Within ML-r2SCAN, tetragonal ZnZr<sub>2</sub>As<sub>3</sub> in P-4m2, no. 115 is found to have a bulk resistivity at room temperature of 39.8 uOhm cm.